# Approximate values from a learned model for possibly hypothetical materials

Formula; Space group; Method; Mean sound speed [km/s]
Pd5CrP; P4/mmm; ML-r²SCAN; 2.79
Sn2AgCrLa; P4/nmm; ML-r²SCAN; 2.37